Estimates for ideal, clean interfaces

cubic HfRu (110) covered by hexagonal WN (10-10)
functional: estimated r2SCAN+rVV10
work of separation W_sep: 3.07 J/m2

β-Mo2N (001) covered by tetragonal FeNi (101)
functional: estimated r2SCAN+rVV10
work of separation W_sep: 3.72 J/m2

cubic NiAl (110) covered by cubic Co2MnSi (110)
functional: estimated r2SCAN+rVV10
work of separation W_sep: 4.37 J/m2

cubic ZnSe (110) covered by orthorhombic BiInO3 (100)
functional: estimated r2SCAN+rVV10
work of separation W_sep: 0.96 J/m2

L12 CuAu3 (111) covered by tetragonal W5Si3 (110)
functional: estimated r2SCAN+rVV10
work of separation W_sep: 3.35 J/m2

tetragonal Bi2OS2 (001) covered by tetragonal Ni3P (100)
functional: estimated r2SCAN+rVV10
remark: this method failed a lab check: work of separation
work of separation W_sep: 1.41 J/m2

tetragonal Ca4As2O (103) covered by tetragonal CuGaSe2 (101)
functional: estimated r2SCAN+rVV10
work of separation W_sep: 1.18 J/m2

hexagonal ZrNi3 (0001) covered by fcc Rh (100)
functional: estimated r2SCAN+rVV10
work of separation W_sep: 4.92 J/m2

orthorhombic Cu2CdGeS4 (010) covered by MAX-phase Ti2GaN (0001)
functional: estimated r2SCAN+rVV10
remark: this method failed a lab check: work of separation
work of separation W_sep: 3.05 J/m2

α2-Ti3Al (0001) covered by CsCl-type YbPd (111)
functional: estimated r2SCAN+rVV10
work of separation W_sep: 3.22 J/m2

cubic NaCl (100) covered by rhombohedral Sr2NBr (10-11)
functional: estimated r2SCAN+rVV10
work of separation W_sep: 0.36 J/m2

orthorhombic Ni3B (001) covered by tetragonal MoO2 (100)
functional: estimated r2SCAN+rVV10
work of separation W_sep: 1.66 J/m2

Im-3m Ta(100) on I4/mcm Hf2Ge(211)
functional: estimated r2SCAN+rVV10
work of separation W_sep: 3.8 J/m2

YB6 (111) covered by Nb (110)
functional: estimated r2SCAN+rVV10
remark: this method has passed no lab check, and failed one on pairs that react
work of separation W_sep: 3.77 J/m2

Pm-3m Ba3SnO(100) on P21212 Pd7Se4(010)
functional: estimated r2SCAN+rVV10
work of separation W_sep: 2.18 J/m2

I-42m Cu2CdSnTe4(101) on C2/m MgV2O6(001)
functional: estimated r2SCAN+rVV10
work of separation W_sep: 0.25 J/m2